Estimates for ideal, clean interfaces

[ML-predicted r2SCAN+rVV10] Pmmn Ag3Sn(001) on P42/mnm IrO2(100): work of separation = 1.7 J/m^2
[ML-predicted r2SCAN+rVV10] Fm-3m Co2FeAl(100) on P4/mmm TaRu(101): work of separation = 4.7 J/m^2
[ML-predicted r2SCAN+rVV10] hexagonal Hf5Al3N(10-10)/B2 PrHg(100) stack: work of separation = 2.5 J/m^2
[ML-predicted r2SCAN+rVV10] face-centered cubic Pd(100)/β-Ta2N(0001) stack: work of separation = 6 J/m^2
[ML-predicted r2SCAN+rVV10] Pbcm PbO(100) on R-3 MgPdF6(01-12): work of separation = 0.6 J/m^2
[ML-predicted r2SCAN+rVV10] rhombohedral Bi2Te3(0001)/trigonal BaMg2P2(0001) stack: work of separation = 0.5 J/m^2
[ML-predicted r2SCAN+rVV10] monoclinic HfTe3(001)/orthorhombic CsCuO(010) stack (remark: this method failed a lab check: work of separation): work of separation = 0.4 J/m^2
[ML-predicted r2SCAN+rVV10] Pnnm CuSe2(101) on Fm-3m LiH(100) (remark: this method failed a lab check: work of separation): work of separation = 0.5 J/m^2
[ML-predicted r2SCAN+rVV10] B2 YbIn(100)/orthorhombic PtGeSe(010) stack (remark: this method failed a lab check: work of separation): work of separation = 2.1 J/m^2
[ML-predicted r2SCAN+rVV10] rhombohedral RbTbSe2(0001)/tetragonal AuI(001) stack: work of separation = 0.3 J/m^2
[ML-predicted r2SCAN+rVV10] I4/m Ti4O5(101) on I41md TaAs(001): work of separation = 3.6 J/m^2
[ML-predicted r2SCAN+rVV10] P6/mmm MgB2(10-11) on P-6m2 NbN(10-10): work of separation = 2.4 J/m^2
[ML-predicted r2SCAN+rVV10] rhombohedral KLaTe2(01-12)/hexagonal CdSe(10-10) stack: work of separation = 0.3 J/m^2
[ML-predicted r2SCAN+rVV10] rhombohedral Bi(0001)/tetragonal FePt(100) stack: work of separation = 2 J/m^2
[ML-predicted r2SCAN+rVV10] Pnma ZrGe(110) on P-3m1 SrZn2P2(10-11) (remark: this method failed a lab check: work of separation): work of separation = 1 J/m^2
[ML-predicted r2SCAN+rVV10] Bi(0001)/WB(110) (α-MoB structure) (remark: this method has passed no lab check, and failed one on pairs that react): work of separation = 1 J/m^2
[ML-predicted r2SCAN+rVV10] monoclinic Pd5B2(100)/cubic ZrO2(110) stack (remark: this method failed a lab check: work of separation): work of separation = 1.6 J/m^2
[ML-predicted r2SCAN+rVV10] Pb(001)/PtSi(011) (MnP structure) (remark: this method has passed no lab check, and failed one on pairs that react): work of separation = 1.4 J/m^2
[ML-predicted r2SCAN+rVV10] Mg(0001) on B-ended AlB2(0001) (aluminium diboride structure) (remark: this method has passed no lab check, and failed one on pairs that react): work of separation = 2.9 J/m^2
[ML-predicted r2SCAN+rVV10] tetragonal Mo5Si3(110)/CrSi2-type TaGe2(0001) stack: work of separation = 3.8 J/m^2
[ML-predicted r2SCAN+rVV10] tetragonal PtS(112)/rhombohedral CaMgC2O6(10-14) stack: work of separation = 1.1 J/m^2
[ML-predicted r2SCAN+rVV10] Pb(111) on MgO(001) (rock salt structure) (remark: this method failed a lab check: a work of adhesion's change between two substrates): work of separation = 0.4 J/m^2
[ML-predicted r2SCAN+rVV10] Be(0001) on CeO2(110) (fluorite structure) (remark: this method failed a lab check: a work of adhesion's change between two substrates): work of separation = 1.2 J/m^2
[ML-predicted r2SCAN+rVV10] tetragonal NbPd3(112)/trigonal Tm2O2S(01-11) stack (remark: this method failed a lab check: work of separation): work of separation = 1.9 J/m^2